{"formula": "amorphous In–As–Te (35 at.% In, 21 at.% As and 44 at.% Te)", "xc": "ML-r²SCAN+rVV10", "remark": "a learned potential made the glass", "tensile modulus [GPa]": 29.6}
{"formula": "amorphous Zn0.68Sn0.15Hf0.09Si0.08Ox", "xc": "ML-r²SCAN+rVV10", "remark": "a learned potential made the glass", "tensile modulus [GPa]": 105}
{"formula": "amorphous Ge85Al15 oxide", "xc": "ML-r²SCAN+rVV10", "remark": "a learned potential made the glass", "tensile modulus [GPa]": 49.4}
{"formula": "amorphous zinc indium tin oxide (Zn0.39In0.31Sn0.3O1.455)", "xc": "ML-r²SCAN+rVV10", "remark": "a learned potential made the glass", "tensile modulus [GPa]": 110}
{"formula": "amorphous In–Ge–Te–S (38 at.% In, 23 at.% Ge, 27 at.% Te and 12 at.% S)", "xc": "ML-r²SCAN+rVV10", "remark": "a learned potential made the glass", "tensile modulus [GPa]": 37.7}
{"formula": "Fe–Zr–B glass (67 at.% Fe, 15 at.% Zr and 18 at.% B)", "xc": "ML-DFT (r2SCAN)", "remark": "a learned potential made the glass; the modulus is about 15% above a fully relaxed glass's", "tensile modulus [GPa]": 145}
{"formula": "amorphous Ge15Sb2Te64As19", "xc": "ML-r²SCAN+rVV10", "remark": "a learned potential made the glass", "tensile modulus [GPa]": 19.9}
{"formula": "amorphous Si46Au47Na7 oxide", "xc": "ML-r²SCAN+rVV10", "remark": "a learned potential made the glass", "tensile modulus [GPa]": 54}
{"formula": "amorphous As–Te–Se (42 at.% As, 14 at.% Te and 44 at.% Se)", "xc": "ML-r²SCAN+rVV10", "remark": "a learned potential made the glass", "tensile modulus [GPa]": 16.1}
{"formula": "amorphous Ge–Te–Se (27 at.% Ge, 57 at.% Te and 16 at.% Se)", "xc": "ML-r²SCAN+rVV10", "remark": "a learned potential made the glass", "tensile modulus [GPa]": 19.1}
{"formula": "amorphous GaYLaOx (Ga:Y:La = 74:20:6)", "xc": "ML-r²SCAN+rVV10", "remark": "a learned potential made the glass", "tensile modulus [GPa]": 108}
{"formula": "amorphous hafnium silicon lanthanum oxynitride (Hf0.52Si0.32La0.16O0.901N0.68)", "xc": "ML-r²SCAN+rVV10", "remark": "a learned potential made the glass", "tensile modulus [GPa]": 131}